| formula | symmetry | theory | result |
|---|---|---|---|
| TiNa2Ge17 | Fd-3m | ML-r²SCAN | interband ε2 (1 eV) 11 |
| Ni6IrCu | Fm-3m, No. 225 | ML-r²SCAN | permittivity at 633 nm (ε1) -16 |
| TlInThCl6 | P-31c | ML-r2SCAN+rVV10 shifted to the HSE06 gap | refractive index at long wavelengths 1.8 |
| YPd4P2 | P-3m1, No. 164 | ML-r2SCAN+rVV10 | cohesive energy with spin-orbit coupling 4.9 eV/atom |